ML-r²SCAN predicts that Ti2MnIr2AuNb2 [P-4m2] has a CIE L* of 78.2.
ML-r²SCAN gives tetragonal HfV7Zn8Sn8Ru8 [No. 121] a CIE L* of 79.2.